crystal  symmetry  case  functional  remark  result
amorphous Ti20.8La11.8In3.2O64.2  -  -  ML-r2SCAN with HSE06's shift  a learned potential made the glass; this method failed a lab check  estimated Tauc bandgap Eg 4.34 eV
Sc2Ti3Pt3Se14S(11-20)  P-3m1, No. 164  -  ML-r2SCAN+rVV10  -  surface energy per unit area 0.87 J m-2
film of a-Sc0.9B0.1O1.5 on SiGe  -  -  ML-r2SCAN with hybrid band edges  a learned potential made the glass; this method failed a lab check  conduction-band offset ΔEc (barrier for electrons) 2.15 eV
In0.1875Ga0.8125As0.3125P0.6875/In0.5625Al0.0625Ga0.375P on GaAs(001)  -  -  ML-HSE06 with spin–orbit coupling  this method failed a lab check  conduction band offset Ec(In0.5625Al0.0625Ga0.375P) − Ec(In0.1875Ga0.8125As0.3125P0.6875) -0.05 eV
KNa20UMn3Br30  I-43d  -  ML-HSE06  -  estimated energy band gap 3.01 eV
MgB9N  R-3m  S on N's site  ML-DD-RSH-CAM  further charges may be stable  donor level (+1/0) above Ev 2.48 eV
VCo2In  Fm-3m  -  ML-r²SCAN  -  shear modulus 85 GPa
GaTiO4  P21/c  (001) surface, from the bulk band edges  ML-r²SCAN  -  VBM depth below vacuum 7.00 eV